Approximate values from a learned model.

* monolayer MoTe2 on In(001): ML-r2SCAN+rVV10 with HSE06 band edges (remark: this method failed a lab check) electron Schottky barrier 0.46 eV